Surrogate-model predictions

Q: What does ML-estimated HSE06 give for the W_Hf-Ni_i complex in HfO2 in Pca21?
A: The stabilization energy of the pair in W_Hf(0) + Ni_i(0) → W_Hf–Ni_i(0) is 0.62 eV.